Learned estimates of DFT results (not first-principles results).

crystal	space group	system	functional	remark	formation energy at the VBM for charge state +1 [eV]
KCaP6Rh	P6_3/mmc, #194	point defect Ca(Rh), under the most favorable growth conditions for the defect	ML-r2SCAN with HSE06 band edges	further charges may be stable	2.54
MgGeAs2	I-42d	interstitial Mg, in the growth that favours it most	ML-r2SCAN with HSE06 band edges	further charges may be stable	1.80
zinc silicate	I-42d, #122	point defect Sn(Zn), under the most favorable growth conditions for the defect	ML-r2SCAN with HSE06 band edges	further charges may be stable	-0.85
PbAl2S4	P4/nnc, #126	point defect As(S), under the most favorable growth conditions for the defect	ML-r2SCAN with HSE06 band edges	further charges may be stable	0.55
CdAlSbTe	R3m	Cr on Al's site, in the growth that favours it most	ML-r2SCAN+rVV10 with HSE06 band edges	further charges may be stable	1.31
Cd4BeSe5	I-4	Pr on Cd's site, in the growth that favours it most	ML-r2SCAN+rVV10 with HSE06 band edges	further charges may be stable	-0.14
AlWO4	C2/m, #12	point defect F(O), under the most favorable growth conditions for the defect	ML-r2SCAN with HSE06 band edges	further charges may be stable	-1.27
Zn4SiPoO8	P2_1/c, #14	point defect V(O), under the most favorable growth conditions for the defect	ML-r2SCAN with HSE06 band edges	further charges may be stable	-0.17
Ba2ZnO3	Pnma, #62	point defect V(Ba), under the most favorable growth conditions for the defect	ML-r2SCAN with HSE06 band edges	further charges may be stable	3.12
Sr2ZnO3	Pnma, #62	point defect Li(Zn), under the most favorable growth conditions for the defect	ML-r2SCAN with HSE06 band edges	further charges may be stable	0.72
MgHg2S3	Imm2, #44	point defect Gd(Hg), under the most favorable growth conditions for the defect	ML-r2SCAN+rVV10 with HSE06 band edges	further charges may be stable	-0.30
ZnMoO4	I41/a	Ga on Zn's site, in the growth that favours it most	ML-r2SCAN with HSE06 band edges	further charges may be stable	-2.77
Mg2VN3	Cmc2_1, #36	point defect Al(Mg), under the most favorable growth conditions for the defect	ML-r2SCAN with HSE06 band edges	further charges may be stable	-1.69
Cu2BeGeS4	I-42m	Cu on Be's site, in the growth that favours it most	ML-r2SCAN with HSE06 band edges	further charges may be stable	0.50
BeSiAsP	Cc, #9	point defect Dy(Be), under the most favorable growth conditions for the defect	ML-r2SCAN with HSE06 band edges	further charges may be stable	1.98
ordered MgTe0.5Se0.5	P3m1, #156	point defect Au(Mg), under the most favorable growth conditions for the defect	ML-r2SCAN+rVV10 with HSE06 band edges	further charges may be stable	1.21
spinel zinc rhodium oxide	-	point defect Br(O), under the most favorable growth conditions for the defect	ML-r2SCAN with HSE06 band edges	further charges may be stable	1.14
Ba3Pb2ThO9	P-3m1	Mg on Th's site, in the growth that favours it most	ML-r2SCAN with HSE06 band edges	further charges may be stable	1.94
Cs2SrHgBi2	Pmc2_1, #26	point defect V(Bi), under the most favorable growth conditions for the defect	ML-r2SCAN with HSE06 band edges	further charges may be stable	0.59
calcium pyroniobate	C2/m, #12	point defect Pt(Ca), under the most favorable growth conditions for the defect	ML-r2SCAN with HSE06 band edges	further charges may be stable	-0.80
Sc2TeSe2	Immm	F on Se's site, in the growth that favours it most	ML-r2SCAN+rVV10 with HSE06 band edges	further charges may be stable	0.20
AgCuCdSiTe4	I-4, #82	point defect H(i), under the most favorable growth conditions for the defect	ML-r2SCAN+rVV10 with HSE06 band edges	further charges may be stable	1.33
ordered In0.5Ga0.5Sb	P-4m2, #115	point defect Au(In), under the most favorable growth conditions for the defect	ML-r2SCAN+rVV10 with HSE06 band edges	further charges may be stable	1.78
ZnAu2F8	P2_1/c, #14	point defect Al(Zn), under the most favorable growth conditions for the defect	ML-r2SCAN with HSE06 band edges	further charges may be stable	-1.04
orthorhombic strontium hafnate	Pnma, #62	point defect La(Sr), under the most favorable growth conditions for the defect	ML-r2SCAN with HSE06 band edges	further charges may be stable	-4.56
Ca3Ho3SiGeO10	I4/mcm, #140	point defect H(i), under the most favorable growth conditions for the defect	ML-r2SCAN with HSE06 band edges	further charges may be stable	0.41
LaMoO4Br	P-1, #2	point defect Br(O), under the most favorable growth conditions for the defect	ML-r2SCAN with HSE06 band edges	further charges may be stable	0.11
Li2MgGe	P-43m, #215	point defect Mg(Li), under the most favorable growth conditions for the defect	ML-r2SCAN with HSE06 band edges	further charges may be stable	0.12
Bi3AsS7	P-1	Fe on As's site, in the growth that favours it most	ML-r2SCAN with HSE06 band edges	further charges may be stable	0.75
HgSc2S4	Fd-3m, #227	point defect Br(S), under the most favorable growth conditions for the defect	ML-r2SCAN with HSE06 band edges	further charges may be stable	-0.69
Ba3SnP3	P2_1/c, #14	point defect O(P), under the most favorable growth conditions for the defect	ML-r2SCAN+rVV10 with HSE06 band edges	further charges may be stable	0.96